Output of a DFT surrogate for materials that may not exist:

At the ML-r2SCAN+rVV10 with HSE06 band edges level, In(101) on LaInO3(010) (orthorhombic perovskite structure) shows a ΦBn of 1.53 eV.